A fitted model's guesses

| formula | method | remark | predicted E_gap (incl. tail states) [eV] |
|---|---|---|---|
| non-crystalline La0.83Si0.17O1.153N0.288 | ML-r2SCAN meta-GGA | a learned potential made the glass | 2.85 |